Surrogate-model predictions

Formula & Symmetry & Case & Functional & Remark & Result \\
\hline
monoclinic ordered Hf$_{0.5}$Zr$_{0.5}$O$_{2}$ & Pc, #7 & phosphorus–titanium complex (P$_\text{O}$–Ti$_\text{Hf}$), alloy in an ordered configuration & ML-estimated HSE & shallow levels aren't counted & E(+5/+3) - E$_{VBM}$ 2.07 eV \\
bixbyite In$_{2}$O$_{3}$ & Ia$\bar{3}$, #206 & aluminum–sodium complex (Al$_\text{In}$–Na$_\text{In}$) & surrogate HSE & shallow levels aren't counted & E(0/-1) - E$_{VBM}$ 0.89 eV \\
zinc-blende ZnS & F-43m & interstitial N next to interstitial Na & surrogate HSE & shallow levels aren't counted & E(+1/0) - E$_{VBM}$ 0.84 eV \\
monoclinic HfO$_{2}$ & P2$_{1}$/c, #14 & indium–lithium complex (In$_\text{Hf}$–Li$_\text{Hf}$) & ML-predicted HSE & shallow levels aren't counted & E(+1/0) - E$_{VBM}$ 0.52 eV \\
theta-Al$_{2}$O$_{3}$ & - & selenium–tungsten complex (Se$_\text{O}$–W$_\text{Al}$) & ML-estimated HSE & shallow levels aren't counted & E(+1/0) - E$_{VBM}$ 4.38 eV \\
α-quartz SiO$_{2}$ & - & aluminum–sodium complex (Al$_\text{Si}$–Na$_\text{Si}$) & ML-predicted HSE & shallow levels aren't counted & E(-3/-4) - E$_{VBM}$ 5.18 eV \\
monoclinic ZrO$_{2}$ & - & nitrogen replacing oxygen adjacent to the vanadium interstitial & estimated HSE & shallow levels aren't counted & E(0/-1) - E$_{VBM}$ 4.46 eV \\
wurtzite GaN & P6$_{3}$mc, #186 & fluorine–strontium complex (F$_\text{N}$–Sr$_\text{Ga}$) & surrogate HSE & shallow levels aren't counted & E(+1/-1) - E$_{VBM}$ 3.04 eV \\
wurtzite ZnO & P6$_{3}$mc, #186 & lutetium–zinc complex (Lu$_\text{Zn}$–Zn$_\text{i}$) & estimated HSE & shallow levels aren't counted & E(+3/+1) - E$_{VBM}$ 2.21 eV \\
zinc blende InP & - & arsenic–arsenic complex (As$_\text{In}$–As$_\text{In}$) & ML-HSE & shallow levels aren't counted & E(+1/0) - E$_{VBM}$ 0.91 eV \\
β-Si$_{3}$N$_{4}$ & - & arsenic–magnesium complex (As$_\text{Si}$–Mg$_\text{Si}$) & ML-estimated HSE & shallow levels aren't counted & E(0/-1) - E$_{VBM}$ 0.87 eV \\
diamond cubic Si & Fd-3m & interstitial Cr next to interstitial vanadium (V, which isn't a vacancy) & surrogate HSE & shallow levels aren't counted & E(+2/+1) - E$_{VBM}$ 0.28 eV \\
ZrSiO4 & I41/amd & Sr on Si's site next to interstitial vanadium (V, which isn't a vacancy) & ML-estimated HSE & shallow levels aren't counted & E(+1/0) - E$_{VBM}$ 3.34 eV \\
monoclinic Ga$_{2}$O$_{3}$ & - & carbon–tungsten complex (C$_\text{O}$–W$_\text{Ga}$) & ML-estimated HSE & shallow levels aren't counted & E(+2/+1) - E$_{VBM}$ 2.02 eV \\
h-BN & P6$_{3}$/mmc, #194 & lithium–rhenium complex (Li$_\text{B}$–Re$_\text{B}$) & ML-HSE & shallow levels aren't counted & E(0/-1) - E$_{VBM}$ 3.55 eV \\
HfSiO4 & I41/amd & Si on Hf's site next to Sn on Si's site & ML-estimated HSE & shallow levels aren't counted & E(+2/+1) - E$_{VBM}$ 0.37 eV \\
monoclinic InGaZnO$_{4}$ & P2/m, #10 & titanium replacing zinc adjacent to the vanadium interstitial, alloy in an ordered configuration & surrogate HSE & shallow levels aren't counted & E(+4/+3) - E$_{VBM}$ 1.83 eV \\
Ge-I & - & selenium on a lattice site adjacent to the vanadium interstitial & surrogate HSE & shallow levels aren't counted & E(+2/+1) - E$_{VBM}$ 0.31 eV \\
zinc blende AlAs & F$\bar{4}$3m, #216 & vacancy–nickel complex (v$_\text{As}$–Ni$_\text{i}$) & ML-estimated HSE & shallow levels aren't counted & E(+2/+1) - E$_{VBM}$ 0.2 eV \\
4H-SiC & P6$_{3}$mc, #186 & magnesium–silicon complex (Mg$_\text{Si}$–Si$_\text{C}$) & estimated HSE & shallow levels aren't counted & E(+2/0) - E$_{VBM}$ 0.92 eV \\
C-type Y$_{2}$O$_{3}$ & - & boron–germanium complex (B$_\text{Y}$–Ge$_\text{Y}$) & ML-predicted HSE & shallow levels aren't counted & E(+1/-1) - E$_{VBM}$ 3.64 eV \\
wurtzite AlN & P63mc & As on N's site next to Ga on Al's site & surrogate HSE & shallow levels aren't counted & E(+3/+2) - E$_{VBM}$ 0.48 eV \\
2H-WSe$_{2}$ & - & carbon–silicon complex (C$_\text{Se}$–Si$_\text{W}$) & ML-predicted HSE & shallow levels aren't counted & E(-1/-2) - E$_{VBM}$ 0.85 eV \\
cubic ZnTe & F$\bar{4}$3m, #216 & iron–hydrogen complex (Fe$_\text{Zn}$–H$_\text{i}$) & ML-HSE & shallow levels aren't counted & E(+1/-1) - E$_{VBM}$ 1.19 eV \\
hexagonal GeO$_{2}$ & - & hydrogen–hydrogen complex (H$_\text{i}$–H$_\text{i}$) & surrogate HSE & shallow levels aren't counted & E(+2/0) - E$_{VBM}$ 3.14 eV \\
tetragonal SrTiO$_{3}$ & I4/mcm, #140 & iron–magnesium complex (Fe$_\text{Ti}$–Mg$_\text{Ti}$) & ML-HSE & shallow levels aren't counted & E(+2/+1) - E$_{VBM}$ 0.4 eV \\
cubic diamond (C) & - & chlorine–hydrogen complex (Cl$_\text{i}$–H$_\text{i}$) & estimated HSE & shallow levels aren't counted & E(+1/0) - E$_{VBM}$ 1.5 eV \\
zinc-blende GaP & F-43m & C on P's site next to Cd on Ga's site & ML-predicted HSE & shallow levels aren't counted & E(0/-1) - E$_{VBM}$ 0.02 eV \\
rutile SnO2 & P42/mnm & K on Sn's site next to Li on Sn's site & estimated HSE & shallow levels aren't counted & E(0/-1) - E$_{VBM}$ 1.01 eV \\
rhombohedral LaAlO3 & R-3c & C on Al's site next to Ga on La's site & ML-estimated HSE & shallow levels aren't counted & E(+1/-1) - E$_{VBM}$ 4.23 eV \\
CuAu-type In$_{0.5}$Ga$_{0.5}$As & - & phosphorus–silicon complex (P$_\text{Ga}$–Si$_\text{In}$), alloy in an ordered configuration & ML-predicted HSE & shallow levels aren't counted & E(+3/+2) - E$_{VBM}$ 0.17 eV \\